This document contains no calculations or measurements, only machine-learned estimates of what each named method would give. Some random noise has been added.

The short answer is that the surrogate HSE06 pair binding strength (energy by which the neutral pair lies below its separate neutral constituents) for a pair of adjacent defects in diamond comprising a single Cd atom replacing C and the W-on-C substitution is 1.1 eV.
For K(110) deposited over 8.2 atoms/nm² of O on B-ended CuAl2-type Ta2B(001) (remark: this method has passed no lab check, and failed one on pairs that react), we find the surrogate r2SCAN+rVV10 work of separation after relaxation to be 1.4 J/m2.
We consider Pb(111) on Hf-ended HfB2(0001) (aluminium diboride structure) with O at an areal density of 3.9 nm^-2 trapped beneath the film (remark: not checked against measurements), for which the surrogate r2SCAN work of separation (relaxed, with the impurity staying on whichever surface gives the lower energy) is 1.0 J/m².
Entry for Te on a host lattice site adjacent to Co at a site normally held by Ge in Ge: surrogate HSE06 binding energy (neutral pair relative to its separate neutral parts, positive if bound) = 2.14 eV.
Density functional theory with surrogate HSE06 puts the incremental binding energy (separate cluster and interstitial minus the combined complex, all neutral) for the complex formed when an extra W atom between lattice sites joins a cluster of one Se substituted next to a vacancy in Si at 3.2 eV.
Here the binding energy (separated minus paired, all defects neutral) for Si containing an interstitial Li atom and a substitutional Nb atom as nearest neighbours is given by surrogate HSE06 as 0.98 eV.
For the Cl_i defect paired with one C atom in an interstitial position at nearest-neighbour distance in silicon, we find the surrogate HSE06 binding energy (cost of moving the two defects far apart, all species neutral) to be 0.79 eV.
If you need the interface segregation energy (referenced to the dopant inside the semiconductor, negative if the best interface site attracts it) for Sr5Si3 (relaxed from COD 8101453) on SiGe(001) with a single Cl interstitial at the interface (remark: an idealized interface), surrogate r2SCAN gives -5.8 eV.
